Surrogate-model predictions

According to surrogate r2SCAN+rVV10, monoclinic Cu6Sn5 (110) on tetragonal Ni3P (101) has a work of separation of 2.34 J/m².